ML-r²SCAN gives the neutral Vac_N defect in AlTi3N5 in Pm, no. 6 (N-rich) a formation energy of 1.15 eV.
ML-r²SCAN predicts that the neutral Vac_O defect in Hf3CoGeN2O in R3m, no. 160 (O-rich) has a formation energy of 5.26 eV.
ML-r²SCAN gives the neutral Vac_Sc defect in Sc6WO12 in R-3, no. 148 (Sc-rich) a formation energy of 13.32 eV.
ML-r²SCAN gives the neutral Vac_Sn defect in Zr6IrSn2 in P-62m, no. 189 (Sn-rich) a formation energy of 3.75 eV.
ML-r²SCAN+U predicts that the neutral Vac_O defect in CuSc2O4 in P212121, no. 19 (O-rich) has a formation energy of 3.62 eV.
ML-r²SCAN predicts that the neutral Vac_S defect in SrHg2GeS4 in Ama2, no. 40 (S-rich) has a formation energy of 1.46 eV.
ML-r²SCAN predicts that a neutral Nb vacancy in Ta3Nb3In4C2 in P4/mmm (Nb-rich) has a formation energy of 2.17 eV.
ML-r²SCAN predicts that the neutral Vac_O defect in Nb3SnRuO11 in I41md, no. 109 (O-rich) has a formation energy of 3.99 eV.
ML-r²SCAN+rVV10 gives a neutral S vacancy in SrTiGa2CuAg3S8 in I-4 (S-rich) a formation energy of 2.50 eV.
ML-r²SCAN+rVV10 predicts that the neutral Vac_Ca defect in Sr5CaS6 in C2/m, no. 12 (Ca-rich) has a formation energy of 8.10 eV.
ML-r²SCAN gives the neutral Vac_Tm defect in Tm3Ru2Zr in P4/mmm, no. 123 (Tm-rich) a formation energy of 3.19 eV.
ML-r²SCAN predicts that the neutral Vac_In defect in WIn13 in R3m, no. 160 (In-rich) has a formation energy of 0.35 eV.
ML-r²SCAN gives a neutral Ag vacancy in Rb2AgVTeS3 in Cc (Ag-rich) a formation energy of 1.13 eV.
ML-r²SCAN gives a neutral B vacancy in HfB12 in Fm-3m (B-rich) a formation energy of 2.74 eV.
ML-r²SCAN predicts that a neutral N vacancy in CeGa2N3 in Cmc21 (N-rich) has a formation energy of 2.47 eV.
ML-r²SCAN predicts that a neutral O vacancy in CaPtSiO5 in P-1 (O-rich) has a formation energy of 2.40 eV.
ML-r²SCAN gives a neutral Zn vacancy in Ba7Zn4Pd7 in P-6m2 (Zn-rich) a formation energy of 0.91 eV.
ML-r²SCAN predicts that the neutral Vac_Sn defect in Sr3Pt4Sn13 in Pm-3n, no. 223 (Sn-rich) has a formation energy of 0.41 eV.
ML-r²SCAN+rVV10 gives the neutral Vac_Ag defect in MgAg2Zn in Fm-3m, no. 225 (Ag-rich) a formation energy of 0.54 eV.
ML-r²SCAN predicts that a neutral Al vacancy in YIrAl in Pnma (Al-rich) has a formation energy of 2.59 eV.
ML-r²SCAN predicts that the neutral Vac_Sr defect in Sr2CuPdO4 in P4/mmm, no. 123 (Sr-rich) has a formation energy of 7.10 eV.
ML-r²SCAN gives a neutral Rb vacancy in Rb2Sb4S7 in P21/c (Rb-rich) a formation energy of 3.75 eV.
ML-GGA-PBEsol gives the neutral Vac_La defect in La4Hf10Ru3Rh3 in I4/mcm, no. 140 (La-rich) a formation energy of 2.21 eV.
ML-HSE predicts that a neutral O vacancy in FrAs4O6Cl in P6/mmm (O-rich) has a formation energy of 3.25 eV.
ML-r²SCAN+rVV10 predicts that the neutral Vac_S defect in Ba2CeCu2S5 in C2/m, no. 12 (S-rich) has a formation energy of 2.84 eV.
ML-r²SCAN predicts that the neutral Vac_La defect in La3Au2RhP3 in Cmcm, no. 63 (La-rich) has a formation energy of 4.91 eV.
ML-r²SCAN gives the neutral Vac_Sr defect in Sr5In4Ga in P4/mmm, no. 123 (Sr-rich) a formation energy of 1.91 eV.
ML-r²SCAN gives the neutral Vac_Pd defect in Pd4Ga in P4/nbm, no. 125 (Pd-rich) a formation energy of 1.08 eV.
ML-r²SCAN gives the neutral Va_V defect in V4Co2Pd5N in I4/m, no. 87 (V-rich) a formation energy of 2.30 eV.
ML-r²SCAN+rVV10 predicts that a neutral Cd vacancy in Cd4S3Se in Pmm2 (Cd-rich) has a formation energy of 3.92 eV.
ML-r²SCAN gives the neutral Vac_Mo defect in Ga6MoO12 in R-3, no. 148 (Mo-rich) a formation energy of 14.00 eV.
ML-r²SCAN predicts that a neutral La vacancy in La6Si2C in P21/c (La-rich) has a formation energy of 1.66 eV.